ML estimates for known or invented materials:

monoclinic terbium tantalate in P2/c | ML-HSE (remark: 4f levels left out) | predicted bandgap energy: 5.74 eV
orthorhombic RbSrRuAuO7 in Pmna | ML-HSE | predicted bandgap energy: 2.08 eV
tetragonal Tm3B40Ir4Ru12W10 in I4_1/acd | ML-HSE (remark: 4f levels left out) | predicted bandgap energy: 0.00 eV
tetragonal V2O2BrCl in I-42m | ML-HSE | predicted bandgap energy: 2.55 eV
orthorhombic strontium thioaluminate in Fddd | ML-DD-RSH-CAM with spin-orbit coupling | predicted bandgap energy: 5.78 eV
Cs3K3Ba2Si3Ag4Te13 in C2/m | ML-HSE | predicted bandgap energy: 1.64 eV
CsKRu2O8 in C2/m | ML-HSE | predicted bandgap energy: 1.31 eV
tetragonal Li2InIO6 in I4_1/amd | ML-HSE | predicted bandgap energy: 3.30 eV
C18H14FN3O2S2 in P-1 | ML-HSE | predicted bandgap energy: 3.22 eV
orthorhombic Ag2SiTe3 in Imm2 | ML-HSE | predicted bandgap energy: 0.04 eV
monoclinic Rb2AgLuF6 in C2/m | ML-HSE | predicted bandgap energy: 4.89 eV
orthorhombic Y2MgMnO6 in Cmme | ML-HSE | predicted bandgap energy: 3.49 eV
tetragonal PrBi2O4I in P4/mmm | ML-HSE (remark: 4f levels left out) | predicted bandgap energy: 2.03 eV
orthorhombic Sm2TeO6 in P2_12_12_1 | ML-HSE (remark: 4f levels left out) | predicted bandgap energy: 5.09 eV
triclinic RbCl2F7 in P-1 | ML-HSE | predicted bandgap energy: 4.95 eV
Li3Ta6O11 in R-3 | ML-GW (G0W0 from r²SCAN) | predicted bandgap energy: 1.29 eV
Y4ZrN5 in I4/m | ML-HSE | predicted bandgap energy: 0.00 eV
triclinic MgBe3Al8Te16 in P1 | ML-HSE | predicted bandgap energy: 2.44 eV
AlSiSe in R-3m | ML-GW (G0W0 from r²SCAN) | predicted bandgap energy: 2.17 eV
Rb7GeAs7S15 in P1 | an ML model of an optimally tuned hybrid with spin-orbit coupling | predicted bandgap energy: 3.36 eV
trigonal Rb2AgAsS4 in P-3 | ML-HSE | predicted bandgap energy: 2.65 eV
orthorhombic La2Ni2Ir in Immm | ML-HSE | predicted bandgap energy: 0.00 eV
orthorhombic La3CuSb2Te2 in Fdd2 | ML-HSE | predicted bandgap energy: 0.54 eV
triclinic Pt8Ge15RuO48 in P1 | ML-HSE | predicted bandgap energy: 2.43 eV